Q: What does ML-RPBE give for the (110) surface of ZnCr2Te4 (Fd-3m)?
A: The RPBE adsorption energy of N is 1.3 eV.

Task: estimate the ML-DFT (PBEsol) result for a neutral N vacancy in Ba4Ag2N (I4/mmm) (N-rich).
Answer: formation enthalpy 1.4 eV